formula & theory & φ$_{Bn}$ [eV] \\
\hline
Sb$_2$O$_3$(100)–Cr(110) interface & ML-r2SCAN+rVV10 with HSE06 band edges & 1.03 \\
Tl(0001) on HfSiO4(100) (zircon structure) & ML-r2SCAN+rVV10 with HSE06 band edges & 2.10 \\
4H-type SiC(10−10)–Re(0001) interface & ML-r2SCAN+rVV10 with HSE06 band edges & 1.63 \\
BeO(11−20)–V(110) interface & ML-r2SCAN+rVV10 with HSE06 band edges & 4.69 \\